tetragonal Sn(100) grown on tetragonal Ga₂AsP(100) [zincblende (110)] was studied in ML-r²SCAN+rVV10 (remark: this method failed a lab check), where its separation work equals 0.81 J/m2.
trigonal SrGeTeO₆(112̄2) grown on tetragonal Cu₂ZnGeTe₄(001) was studied in ML-r²SCAN+rVV10 (remark: this method failed a lab check), where its separation work equals 0.86 J/m2.
cubic YH₂(111) grown on cubic YNiBi(110), lattice match 2 was studied in ML-r²SCAN+rVV10 (remark: this method failed a lab check), where its separation work equals 1.34 J/m2.
rhombohedral TlSbTe₂(0001) grown on rhombohedral Bi₂Te₂Se(0001) was studied in ML-r²SCAN+rVV10 (remark: this method failed a lab check), where its separation work equals 0.30 J/m2.
cubic MgAg(111) grown on hexagonal GaS(0001) was studied in ML-r²SCAN+rVV10 (remark: this method failed a lab check), where its separation work equals 0.43 J/m2.
cubic YPt₂(110) grown on cubic CdSe(110) was studied in ML-r²SCAN+rVV10 (remark: this method failed a lab check), where its separation work equals 1.64 J/m2.
TiSi₂(010) (Cmcm) grown on orthorhombic Ag₂BaSnSe₄(001) was studied in ML-r²SCAN+rVV10 (remark: this method failed a lab check), where its separation work equals 1.56 J/m2.
Within ML-r²SCAN+rVV10, hexagonal Pt₂B(0001) grown on cubic AlSb(111)B (remark: this method failed a lab check) is found to have a separation work of 2.64 J/m2.
orthorhombic Sr₂Ge(001) grown on cubic LuS(100) was studied in ML-r²SCAN+rVV10 (remark: this method failed a lab check), where its separation work equals 0.81 J/m2.
Within ML-r²SCAN+rVV10, P42/mnm IrO2(110) on Fm-3m YH2(111) (remark: this method failed a lab check) is found to have a separation work of 3.94 J/m2.
Within ML-r²SCAN+rVV10, I-42d SiO2(001) on Pm-3m MgPd(110) (remark: this method failed a lab check) is found to have a separation work of 2.18 J/m2.
tetragonal ZnIn₂Se₄(100) grown on monoclinic CuAl(112̄) was studied in ML-r²SCAN+rVV10 (remark: this method failed a lab check), where its separation work equals 1.24 J/m2.
Fm-3m Co2FeAl(100) on P63/mmc MoTe2(0001) was studied in ML-r²SCAN+rVV10 (remark: this method failed a lab check), where its separation work equals 1.40 J/m2.
Within ML-r²SCAN+rVV10, monoclinic GaTe(201̄) grown on rhombohedral CuGaO₂(011̄2) (remark: this method failed a lab check) is found to have a separation work of 0.41 J/m2.
cubic Pt(100) grown on tetragonal BaTiO₃(110) was studied in ML-r²SCAN+rVV10 (remark: this method failed a lab check), where its separation work equals 1.41 J/m2.
Within ML-r²SCAN+rVV10, cubic CaO(100) grown on orthorhombic W₂C(010) (remark: this method failed a lab check) is found to have a separation work of 1.93 J/m2.
tetragonal Ba₂SnO₄(001) grown on tetragonal CuGaS₂(110) was studied in ML-r²SCAN+rVV10 (remark: this method failed a lab check), where its separation work equals 0.68 J/m2.
orthorhombic YF₃(010) grown on cubic SrHg(111) was studied in ML-r²SCAN+rVV10 (remark: this method failed a lab check), where its separation work equals 0.69 J/m2.
Within ML-r²SCAN+rVV10, I41/amd YSi2(101) on F-43m BP(110) (remark: this method failed a lab check) is found to have a separation work of 1.80 J/m2.
TiSi₂(010) (Cmcm) grown on trigonal Mg₄Ta₂O₉(0001) was studied in ML-r²SCAN+rVV10 (remark: this method failed a lab check), where its separation work equals 1.20 J/m2.
Within ML-r²SCAN+rVV10, Fm-3m CdF2(110) on F-43m NdPdBi(110), fit 2 (remark: this method failed a lab check) is found to have a separation work of 1.74 J/m2.
P-3m1 PtTe2(0001) on Cmcm V2B3(111), fit 2 was studied in ML-r²SCAN+rVV10 (remark: this method failed a lab check), where its separation work equals 1.27 J/m2.
Within ML-r²SCAN+rVV10, cubic Ir(100) grown on rhombohedral PtTe(0001) (remark: this method failed a lab check) is found to have a separation work of 2.29 J/m2.
Within ML-r²SCAN+rVV10, hexagonal MoP(101̄0) grown on cubic CaO(100) (remark: this method failed a lab check) is found to have a separation work of 0.59 J/m2.